Values estimated by a neural network for materials that may not exist (not first-principles results):

ML-r2SCAN meta-GGA predicts that the (001) surface plane of NaSc2BiO6 (P2_1/c, monoclinic) (from the bulk band edges) has an E_vac − E_CBM of 3.45 eV.
ML-HSE06 hybrid DFT gives the (10-1) surface of C16H15 (P-1) (from the bulk band edges) an E_vac − E_CBM of 2.52 eV.
ML-HSE06 hybrid DFT predicts that the (151) surface plane of LaO2 (Cmmm, orthorhombic) (from the bulk band edges) has an E_vac − E_CBM of 1.04 eV.
ML-r2SCAN meta-GGA predicts that the (103) surface plane of Li2La2Si3O10 (I4/mmm, tetragonal) (from the bulk band edges) has an E_vac − E_CBM of 1.51 eV.
ML-HSE06 hybrid DFT predicts that the (11-1) surface of SnSe3 (C2) (from the bulk band edges) has an E_vac − E_CBM of 4.58 eV.
ML-r2SCAN meta-GGA predicts that the (111) surface plane of Ca3Mg3In2As6 (Pnma, orthorhombic) (from the bulk band edges) has an E_vac − E_CBM of 2.58 eV.
ML-HSE06 hybrid DFT gives the (001) surface plane of NbS(PS4) (P4/n, tetragonal) (from the bulk band edges) an E_vac − E_CBM of 4.56 eV.
ML-r2SCAN meta-GGA gives the (01-12) surface plane of Ba3SrNb2O9 (P-3m1, trigonal) (from the bulk band edges) an E_vac − E_CBM of 1.70 eV.
ML-HSE06 hybrid DFT predicts that the (213) surface plane of Ba2MnNbO6 (I4/mmm, tetragonal) (from the bulk band edges) has an E_vac − E_CBM of 3.00 eV.
ML-HSE06 hybrid DFT gives the (100) surface plane of SrSi6N8 (Imm2, orthorhombic) (from the bulk band edges) an E_vac − E_CBM of 1.72 eV.
ML-HSE06 hybrid DFT predicts that the (001) surface of YAgOS (P4/nmm) (from the bulk band edges) has an E_vac − E_CBM of 3.34 eV.
ML-r2SCAN meta-GGA predicts that the (11-1) surface plane of Fe3Ni20Rh2O25 (P2_1/m, monoclinic) (from the bulk band edges) has an E_vac − E_CBM of 3.34 eV.
ML-HSE06 hybrid DFT predicts that the (010) surface of Rb2K2ZrPo4 (Pbcn) (from the bulk band edges) has an E_vac − E_CBM of 1.68 eV.
ML-r2SCAN+rVV10 predicts that the (114) surface plane of NiGa3As2Te2 (P-4m2, tetragonal) (from the bulk band edges) has an E_vac − E_CBM of 4.41 eV.
ML-r2SCAN meta-GGA gives the (100) surface plane of CsTl2PdF5 (P4/mbm, tetragonal) (from the bulk band edges) an E_vac − E_CBM of 3.21 eV.
ML-r2SCAN meta-GGA gives the (30-2) surface plane of MgC2N7O6 (P-1, triclinic) (from the bulk band edges) an E_vac − E_CBM of 5.66 eV.
ML-HSE06 hybrid DFT predicts that the (0001) surface plane of MgInAlF6 (P312, trigonal) (from the bulk band edges) has an E_vac − E_CBM of 1.36 eV.
ML-r2SCAN meta-GGA gives the (001) surface plane of Cd2GeO4 (Fddd, orthorhombic) (from the bulk band edges) an E_vac − E_CBM of 5.39 eV.
ML-r2SCAN+U predicts that the (001) surface plane of Sr4AlMoO8 (P2/m, monoclinic) (from the bulk band edges) has an E_vac − E_CBM of 1.52 eV.
ML-HSE06 hybrid DFT predicts that the (100) surface plane of ZnGa2Se4 (Fd-3m, cubic) (from the bulk band edges) has an E_vac − E_CBM of 4.89 eV.
ML-r2SCAN meta-GGA gives the (010) surface of Y6CrGe2Se14 (P1) (from the bulk band edges) an E_vac − E_CBM of 4.06 eV.
ML-r2SCAN meta-GGA gives the (130) surface plane of BaMg2C2O7 (Imm2, orthorhombic) (from the bulk band edges) an E_vac − E_CBM of 0.66 eV.
ML-HSE06 hybrid DFT predicts that the (010) surface plane of Bi16Zr7GeO40 (Cm, monoclinic) (from the bulk band edges) has an E_vac − E_CBM of 2.81 eV.
ML-r2SCAN+rVV10 predicts that the (111) surface plane of Cs2CuScCl6 (Fm-3m, cubic) (from the bulk band edges) has an E_vac − E_CBM of 2.60 eV.
ML-HSE06 hybrid DFT predicts that the (001) surface plane of CuBe2InSe4 (I-42m, tetragonal) (from the bulk band edges) has an E_vac − E_CBM of 3.12 eV.
ML-r2SCAN meta-GGA gives the (0001) surface plane of Ca2CuZn2P3 (P6_3/mmc, hexagonal) (from the bulk band edges) an E_vac − E_CBM of 3.54 eV.
ML-HSE06 hybrid DFT gives the (001) surface plane of Y2Na2SeS3 (C2, monoclinic) (from the bulk band edges) an E_vac − E_CBM of 1.78 eV.
ML-HSE06 hybrid DFT gives the (111) surface plane of ReAs (P2_13, cubic) (from the bulk band edges) an E_vac − E_CBM of 4.09 eV.
ML-r2SCAN+rVV10 gives the (001) surface plane of In2SiSe (I-42d, tetragonal) (from the bulk band edges) an E_vac − E_CBM of 4.07 eV.
ML-r2SCAN meta-GGA predicts that the (11-20) surface plane of BeS (P6_3mc, hexagonal) (from the bulk band edges) has an E_vac − E_CBM of 2.71 eV.
ML-HSE06 hybrid DFT predicts that the (10-10) surface plane of Pb5(PO4)3Cl (P6_3/m, hexagonal) (from the bulk band edges) has an E_vac − E_CBM of 2.23 eV.
ML-r2SCAN meta-GGA gives the (100) surface plane of K2GaAs2 (P2_1/c, monoclinic) (from the bulk band edges) an E_vac − E_CBM of 1.19 eV.